ML estimates (not simulated directly):

Fe2VO4F in I41/amd / ML-r²SCAN+U shifted to the HSE06 gap / birefringence (λ = 589 nm) 0.094